Source of all values: a machine-learned model estimating the named method's output, not calculations or measurements. Some random noise has been added.

Using ML-estimated DFT (r2SCAN), we find that the minimum segregation energy (interface minus semiconductor interior, at the most favourable site) for one boron atom in an interstitial position placed at the Ir-on-SiGe(110) interface (remark: an idealized interface) is about -2.62 eV.
ML-estimated DFT (r2SCAN) predicts the segregation energy per dopant atom for an extra boron atom between lattice sites at the interface between Er5Si3 and Si(111) (remark: an idealized interface) to be about -4.0 eV.
ML-estimated hybrid DFT (HSE06) predicts the association energy (neutral pair from neutral constituents, positive means attraction) for Pt on Ga's site next to S on Sb's site in zinc-blende GaSb (F-43m) to be 0.4 eV.
The ML-estimated hybrid DFT (HSE06) data give the binding energy of the complex (positive = bound) for neutral pair from neutral constituents for Sb on Hf's site next to interstitial vanadium in HfSiO4 (I41/amd) as 2.66 eV.
The ML-estimated DFT (r2SCAN) data give the energy of segregation (dopant at the optimal interface site minus dopant in the semiconductor) for a single molybdenum interstitial at the interface that SiGe(100) forms with IrSi (remark: an idealized interface) as -1.6 eV.
With the ML-estimated hybrid DFT (HSE06) functional, the binding energy of the complex (positive = bound) for neutral pair from neutral constituents for a vacancy of O next to interstitial Pd in rhombohedral LaAlO3 (R-3c) works out to 4.32 eV.
For the association energy (positive = bound) for neutral pair from neutral constituents of a nearest-neighbor Bi_{F}–Mn_{Ca} pair in cubic CaF2, ML-estimated hybrid DFT (HSE06) yields 7.5 eV.
The predicted E_bind (neutral defects, positive means attraction) for a substitutional Si impurity at the Zn site complexed with a substitutional H impurity at the S site (Si_Zn–H_S) in zinc-blende ZnS, using ML-estimated hybrid DFT (HSE06), is 2.92 eV.
At the ML-estimated DFT (r2SCAN) level, the bulk-to-interface segregation energy for the scandium interstitial at the boundary between Si(100) and a film of ScNiGa2 (relaxed from COD 1522446) (remark: an idealized interface) is -2.86 eV.
In ML-estimated DFT (r2SCAN), the solute segregation energy (energy with the dopant at its preferred interface site less that with it in the semiconductor) associated with the Pd_i defect sitting between the NbH2 film and the Si(110) surface (remark: an idealized interface) is -1.6 eV.
Note that the ML-estimated DFT (r2SCAN) segregation energy per atom (most stable interface position minus a position inside the semiconductor) for a substitutional tin atom sitting between the HfSi2 film and the Ge(110) surface (remark: an idealized interface) is -0.4 eV.
Modelling barium substituting for silicon neighboring tantalum in an interstitial position in zinc-blende SiGe (F-43m, atomically ordered alloy) with ML-estimated hybrid DFT (HSE06), one finds that the Eb for neutral pair from neutral constituents (positive = bound) is 2.25 eV.
Next is tellurium at a site normally held by Si at an interface site in the CaSi/Si(110) stack (remark: an idealized interface), where ML-estimated DFT (r2SCAN) puts the segregation energy per atom (most stable interface position minus a position inside the semiconductor) at -2.0 eV.
For the segregation energy (energy change on moving the dopant from inside the semiconductor to its most stable interface site) for the hydrogen interstitial at the interface of SiGe3(001) with an overlayer of amorphous Dy0.6Hf0.4O1.7 (remark: an idealized interface; a learned potential made the glass), the ML-estimated DFT (r2SCAN) value is -2.7 eV.
Estimated relaxed interfacial work of separation for AgMg(110) on bixbyite-structured In2O3(110) with chlorine impurities at 2.1e14 cm⁻² where the two meet (remark: this method failed a lab check: a work of adhesion's change between two substrates) (ML-estimated r2SCAN+rVV10): 1.5 J m⁻².
